# Output of a DFT surrogate for real and hypothetical materials (not simulated directly)

We ran ML-r2SCAN on InMn2AgS4 (Cm) (for T = 300 K) and found that its isotopically pure lattice thermal conductivity is 1.4 W/(m K).
When SnAl2GeP4 (I-4) is calculated with ML-r2SCAN, the mean lattice thermal conductivity with one isotope of each element at 300 K by the Boltzmann equation in r2SCAN is 21 W/(m K).
When LiRb2AsO3 (P21/m) (temperature: 300) is calculated with ML-r2SCAN, the mean lattice thermal conductivity with one isotope of each element at 300 K by the Boltzmann equation in r2SCAN is 1.0 W/(m K).
We ran ML-r2SCAN on NiSe2 (Pa-3) (for T = 300 K) and found that its isotopically pure lattice thermal conductivity is 8 W/(m K).
When AlLiSiS4 (I-4) is calculated with ML-r2SCAN, the mean lattice thermal conductivity with one isotope of each element at 300 K by the Boltzmann equation in r2SCAN is 10 W/(m K).
We ran ML-r2SCAN on Rb3Ca2NbAl2O9 (P-1) (at 300 K) and found that its isotopically pure lattice thermal conductivity is 1.9 W/(m K).
We ran ML-r2SCAN on Cd2CaO3 (R-3m) and found that its mean lattice thermal conductivity with one isotope of each element at 300 K by the Boltzmann equation in r2SCAN is 8 W/(m K).
We ran ML-r2SCAN on B (Ia-3) (for T = 300 K) and found that its isotopically pure lattice thermal conductivity is 65 W/(m K).
When Mg2BaB6Te8Se4 (P21) (for T = 300 K) is calculated with ML-r2SCAN, the isotopically pure lattice thermal conductivity is 0.9 W/(m K).
When Sr2OsN3 (P-1) (at 300 K) is calculated with ML-r2SCAN, the isotopically pure lattice thermal conductivity is 3 W/(m K).
When Ni2In2MnO6 (C2/m) (at 300 K) is calculated with ML-r2SCAN, the isotopically pure lattice thermal conductivity is 9 W/(m K).
When Bi2Gd4O9 (P1) is calculated with ML-r2SCAN, the mean lattice thermal conductivity with one isotope of each element at 300 K by the Boltzmann equation in r2SCAN is 1.8 W/(m K).
We ran ML-r2SCAN on GaMgAgSe3 (Cm) and found that its mean lattice thermal conductivity with one isotope of each element at 300 K by the Boltzmann equation in r2SCAN is 1.7 W/(m K).
When CdGeAs2 (I-42d) (temperature: 300) is calculated with ML-r2SCAN, the mean lattice thermal conductivity with one isotope of each element at 300 K by the Boltzmann equation in r2SCAN is 7 W/(m K).
When VBiPb2O6 (Cmc21) (for T = 300 K) is calculated with ML-r2SCAN, the isotopically pure lattice thermal conductivity is 0.9 W/(m K).
We ran ML-r²SCAN+U on TcMo2Ba4O12 (P63mc) (for T = 300 K) and found that its isotopically pure lattice thermal conductivity is 1.9 W/(m K).
When ordered Hf0.875Zr0.125O2 (P-1) is calculated with ML-r2SCAN, the mean lattice thermal conductivity with one isotope of each element at 300 K by the Boltzmann equation in r2SCAN is 10 W/(m K).
We ran ML-r2SCAN on Pr3Ge2O7Cl3 (P21) (for T = 300 K) and found that its isotopically pure lattice thermal conductivity is 1.4 W/(m K).
We ran ML-r2SCAN on Ag2PbS2 (C2/c) (at 300 K) and found that its isotopically pure lattice thermal conductivity is 0.7 W/(m K).
We ran ML-r2SCAN on Ga2Rh4O9 (P-3c1) (temperature: 300) and found that its mean lattice thermal conductivity with one isotope of each element at 300 K by the Boltzmann equation in r2SCAN is 23 W/(m K).
We ran ML-r2SCAN on rocksaline MoMgN2 and found that its mean lattice thermal conductivity with one isotope of each element at 300 K by the Boltzmann equation in r2SCAN is 70 W/(m K).
When MnMg2SbO6 (P21) (for T = 300 K) is calculated with ML-r²SCAN+U, the isotopically pure lattice thermal conductivity is 9 W/(m K).
When Ce2S3O (C2/c) (at 300 K) is calculated with ML-r2SCAN, the isotopically pure lattice thermal conductivity is 2.7 W/(m K).
We ran ML-r2SCAN on C12H10Br2O6 (P21/c) and found that its mean lattice thermal conductivity with one isotope of each element at 300 K by the Boltzmann equation in r2SCAN is 1.4 W/(m K).
We ran ML-r²SCAN+U on NiBi2GeO6 (P21/c) (for T = 300 K) and found that its isotopically pure lattice thermal conductivity is 2.6 W/(m K).
When SbAsO4 (P21/c) is calculated with ML-r2SCAN, the mean lattice thermal conductivity with one isotope of each element at 300 K by the Boltzmann equation in r2SCAN is 1.6 W/(m K).
When Ca3Al2(SeO3)6 (R-3c) is calculated with ML-r2SCAN, the mean lattice thermal conductivity with one isotope of each element at 300 K by the Boltzmann equation in r2SCAN is 3 W/(m K).
When Nb3Na5Ba6O16 (P1) (for T = 300 K) is calculated with ML-r2SCAN, the isotopically pure lattice thermal conductivity is 1.2 W/(m K).
We ran ML-r²SCAN+U on FeCuLa2O6 (R-3) (for T = 300 K) and found that its isotopically pure lattice thermal conductivity is 2.8 W/(m K).
We ran ML-r²SCAN+rVV10 on Sr3Ca6As18Rh2 (Pc) and found that its mean lattice thermal conductivity with one isotope of each element at 300 K by the Boltzmann equation in r2SCAN is 0.9 W/(m K).
When VIn2ScO6 (R3) (for T = 300 K) is calculated with ML-r²SCAN+U, the isotopically pure lattice thermal conductivity is 8 W/(m K).
When CdTl2SbBr7 (Cm) (for T = 300 K) is calculated with ML-r²SCAN+rVV10, the isotopically pure lattice thermal conductivity is 0.29 W/(m K).